| crystal | space group | system | theory | result |
|---|---|---|---|---|
| CaNi₃P₂ | C2/m | - | ML-DFT (r2SCAN) | K0 140 GPa |
| Rb4Ag4BrF15 | Cm | - | ML-DFT (r2SCAN) | mh* 8.1 mₑ |
| Zr3Am3S | Fd-3m | (110) surface | ML-r²SCAN+rVV10 | surface energy γ 1.39 J/m^2 |
| Mg₄Al₂In₃Cu₂ | R-3m | - | ML-DFT (r2SCAN) | estimated band gap Eg 0.00 eV |